A fitted model's guesses for possibly hypothetical materials (not calculations):

Formula & Space group & Case & Functional & Trap depth of the deepest defect level, relative to the nearest band edge [eV] \\
\hline
Sn3O4 & Cmc21 & interstitial Zn & ML-r2SCAN, against HSE06's band edges & 0.80 \\
Hf2AlC2N & Cmc21 & Mo on Al's site & ML-r2SCAN, against HSE06's band edges & 0.51 \\
ordered Sr0.75Ca0.25O & #221 & magnesium in an interstitial position & ML-r2SCAN, against HSE06's band edges & 0.66 \\
Bi2Ag3K3 & #166 & hydrogen in an interstitial position & ML-r2SCAN, against HSE06's band edges & 0.481 \\
Be2GeO4 & Pbca & Li on Be's site & ML-r2SCAN, against HSE06's band edges & 1.65 \\
N3S3F3 & #148 & carbon substituting for nitrogen & ML-r2SCAN+rVV10, against HSE06's band edges & 2.20 \\
InGeSe3 & P-31m & interstitial C & ML-r2SCAN+rVV10, against HSE06's band edges & 0.54 \\
MgSiN2 & Pna21 & Zn on Si's site & ML-r2SCAN, against HSE06's band edges & 1.84 \\